Estimates from a network trained on simulations.

Cs4VAg2Te2AsSe6 (P-1) by ML-r²SCAN => bulk elastic modulus 12.1 GPa
SrCl2(01-12) (P-3m1, #164) by ML-r2SCAN+rVV10 => γ_surf 0.25 J m⁻²
SrGeN2 (I-42d), (103) surface, from the bulk band edges by ML-r²SCAN => valence band maximum below the vacuum level 4.46 eV
Ba4Si4AgPd3 (P-1) by ML-r²SCAN => shear modulus G 21.6 GPa
Ce8Pt2ZrO20 (C2/m, #12) by ML-HSE => clamped-ion dielectric permittivity ε(∞) 6.15
film of tetragonal potassium tetrachloroplatinate (111) on cubic barium telluride (100) by ML-r2SCAN+rVV10 (remark: this method failed a lab check) => interfacial work of separation 0.36 J m⁻²
glassy FeTaSiB (atomic ratio Fe:Ta:Si:B = 51:13:4:32) by ML-r²SCAN (remark: a learned potential made the glass) => density ρ 8.98 g cm⁻³
BaNiGeS3 (P-1, #2) by ML-r²SCAN => hole effective mass m_p* 3.4 m_0
ZnRu4O10 (P42/mnm, #136), V_O^{0}, O-rich growth conditions by ML-r²SCAN => E_f 3.04 eV
cubic barium fluoride (111) grown on cubic aluminum phosphide (111)A, coincidence cell 3 by ML-r2SCAN+rVV10 with HSE06 band edges => E_v(BaF2) - E_v(AlP) -5.57 eV
Al2MoO6 (P1, #1) by ML-r2SCAN+U => bulk elastic modulus 134 GPa
aluminum(001)/indium tantalate (010) (wolframite structure) stack by ML-r2SCAN+rVV10 (remark: this method failed a lab check) => interfacial work of separation 1.67 J m⁻²
Ce2Os3Ag (R-3m) by ML-r²SCAN => bulk elastic modulus 158 GPa
Al31RhO48 (R3, #146) by ML-HSE => clamped-ion dielectric permittivity ε(∞) 3.14
K3Na3Pa2Cd4O12 (R3, #146) by ML-r²SCAN => average electron effective mass 0.53 m_0
double perovskite Ca2InNbO6 by ML-r²SCAN => average electron effective mass 1.46 m_0
NaGe2N3 (Cmc21), (010) surface by ML-r²SCAN => γ_surf 1.46 J m⁻²
Sr6Ag2O (P21/c, #14) by ML-LDA => bulk elastic modulus 26.8 GPa
Mg0.75Hg0.25S/Al0.6875Ga0.3125As0.625P0.375 heterojunction on GaAs(001) by ML-HSE06+SOC (remark: this method failed a lab check) => E_c(Al0.6875Ga0.3125As0.625P0.375) - E_c(Hg0.25Mg0.75S) 0.47 eV
trigonal selenium(10-10) grown on hexagonal sodium phosphide (0001) by ML-r2SCAN+rVV10 with HSE06 band edges => E_v(Se) - E_v(Na3P) -0.44 eV
AgMgF6 (P-31c), (10-10) surface by ML-r²SCAN => γ_surf 0.43 J m⁻²
film of cubic Pd3Sn(111) on orthorhombic molybdenum trioxide (100) by ML-r2SCAN+rVV10 (remark: this method failed a lab check) => interfacial work of separation 0.72 J m⁻²
Au(111) on Si-ended Ti3SiC2(0001) (312 MAX structure) by ML-r2SCAN+rVV10 (remark: this method failed a lab check) => interfacial work of separation 2.61 J m⁻²
AgInS2 (Pna21), Mg on In's site by an ML model of the study of a defect (r2SCAN, against HSE06's band edges) (remark: further charges may be stable) => defect formation enthalpy at mid-gap E_F under the growth conditions most favourable to the defect 0.50 eV
In3Ni3Bi4Pd (P42/m, #84) by ML-r²SCAN => bulk elastic modulus 80 GPa
Pd8CuZn2 (C2/m, #12) by ML-r²SCAN => heat of formation -0.26 eV per atom
arsenene monolayer supported on nickel monoaluminide (110) by ML-r2SCAN+rVV10 with HSE06 band edges (remark: this method failed a lab check) => electron injection barrier 0.66 eV
Nd3NbO7 (Cm) by ML-GGA-PBEsol => total (electronic + ionic) dielectric constant 27.7
ZnB3O3(OH)5·H2O (P-1) by ML-r2SCAN+rVV10 => hole effective mass m_p* 10.5 m_0
P24.8Mg3.1In2.8O69.3 glass by ML-r2SCAN+rVV10 (remark: a learned potential made the glass) => elastic modulus 54 GPa
Hg2CdTe2S (Cmc21) by ML-r2SCAN+rVV10 (remark: without LO-TO splitting) => highest phonon wavenumber at q = 0 (without LO–TO splitting) 265 cm⁻¹
Y–Si–Sc–Ti–O–N glass (14.7 at.% Y, 12.8 at.% Si, 9.3 at.% Sc, 1.9 at.% Ti, 52.7 at.% O and 8.6 at.% N) by an ML model of a learned potential => density ρ 4.02 g cm⁻³